Estimates from a network trained on simulations for materials that may not exist.

amorphous B34H49N17 (mass density 2.403 g cm⁻³)
functional: ML-r2SCAN with HSE06's shift
remark: a learned potential made the glass; this method failed a lab check
refractive index at a wavelength of 633 nm: 2.340

amorphous SiO2–Bi2O3–SrO (63.9 mol% SiO2, 18.3 mol% Bi2O3, 17.8 mol% SrO)
functional: ML-r2SCAN with HSE06's shift
remark: a learned potential made the glass; this method failed a lab check
refractive index at a wavelength of 633 nm: 1.822

amorphous SiO2–B2O3–In2O3 (71.8 mol% SiO2, 24.4 mol% B2O3, 3.8 mol% In2O3)
functional: ML-r2SCAN with HSE06's shift
remark: a learned potential made the glass; this method failed a lab check
refractive index at a wavelength of 633 nm: 1.489

amorphous Mo59Sr41 oxide
functional: ML-r2SCAN with HSE06's shift
remark: a learned potential made the glass; this method failed a lab check
refractive index at a wavelength of 633 nm: 1.875

amorphous Sb88Si12 oxide
functional: ML-r2SCAN with HSE06's shift
remark: a learned potential made the glass; this method failed a lab check
refractive index at a wavelength of 633 nm: 1.988

amorphous Nb2O5–La2O3–HfO2 (36.8 mol% Nb2O5, 34.2 mol% La2O3, 29.1 mol% HfO2)
functional: ML-r2SCAN with HSE06's shift
remark: a learned potential made the glass; this method failed a lab check
refractive index at a wavelength of 633 nm: 2.105

amorphous Hf0.74Lu0.26O0.75N0.75
functional: ML-r2SCAN with HSE06's shift
remark: a learned potential made the glass; this method failed a lab check
refractive index at a wavelength of 633 nm: 2.434

amorphous B2O3–ZrO2–HfO2 (22.7 mol% B2O3, 39.3 mol% ZrO2, 38 mol% HfO2)
functional: ML-r2SCAN with HSE06's shift
remark: a learned potential made the glass; this method failed a lab check
refractive index at a wavelength of 633 nm: 1.965

amorphous P32Ti28Hf26Si14 oxide
functional: ML-r2SCAN with HSE06's shift
remark: a learned potential made the glass; this method failed a lab check
refractive index at a wavelength of 633 nm: 1.846

amorphous Co76Ga14In6Se4 oxide
functional: ML-r2SCAN with HSE06's shift
remark: a learned potential made the glass; this method failed a lab check
refractive index at a wavelength of 633 nm: 2.040

amorphous SnO2–K2O–TiO2 (53.2 mol% SnO2, 15.6 mol% K2O, 31.2 mol% TiO2)
functional: ML-r2SCAN with HSE06's shift
remark: a learned potential made the glass; this method failed a lab check
refractive index at a wavelength of 633 nm: 1.955

amorphous SiO2–La2O3 (67.5 mol% SiO2, 32.5 mol% La2O3)
functional: ML-r2SCAN with HSE06's shift
remark: a learned potential made the glass; this method failed a lab check
refractive index at a wavelength of 633 nm: 1.805